# ML estimates for real and hypothetical materials

When hafnium-nitrogen glass (40 at.% Hf and 60 at.% N, mass density 2.714 g cm⁻³) is calculated with ML-r2SCAN meta-GGA (remark: a learned potential made the glass), the static relative permittivity is 20.4. We ran ML-r2SCAN meta-GGA on amorphous Sn71In17Ga12 oxide (remark: a learned potential made the glass) and found that its static relative permittivity is 14.6. When Si0.74Zn0.2W0.06Ox glass is calculated with ML-r2SCAN meta-GGA (remark: a learned potential made the glass), the static relative permittivity is 5.11. We ran ML-r2SCAN meta-GGA on As0.46Se0.34Ge0.12Sb0.08 glass (remark: a learned potential made the glass) and found that its static relative permittivity is 14.5. We ran ML-r2SCAN meta-GGA on Hf0.6Y0.15Ti0.14Al0.11Ox glass (remark: a learned potential made the glass) and found that its static relative permittivity is 19.2. When amorphous Sc46Mo34B20 oxide is calculated with ML-r2SCAN meta-GGA (remark: a learned potential made the glass), the static relative permittivity is 14.2. We ran ML-r2SCAN meta-GGA on boron lutetium oxynitride glass (B0.83Lu0.17O0.383N0.744) (remark: a learned potential made the glass) and found that its static relative permittivity is 7.9. When silicon magnesium oxynitride glass (Si0.62Mg0.38O0.76N0.573) is calculated with ML-r2SCAN meta-GGA (remark: a learned potential made the glass), the static relative permittivity is 8.4. We ran ML-r2SCAN meta-GGA on Ge0.51Ti0.34Zr0.09Ta0.06Ox glass (remark: a learned potential made the glass) and found that its static relative permittivity is 12.0. When silicon aluminum oxynitride glass (Si0.72Al0.28O0.656N0.802) is calculated with ML-r2SCAN meta-GGA (remark: a learned potential made the glass), the static relative permittivity is 7.6. When Se0.65Ta0.35 glass is calculated with ML-r2SCAN meta-GGA (remark: a learned potential made the glass), the static relative permittivity is 16.8. When Hf0.68Al0.22Ta0.1Ox glass is calculated with ML-r2SCAN meta-GGA (remark: a learned potential made the glass), the static relative permittivity is 17.2.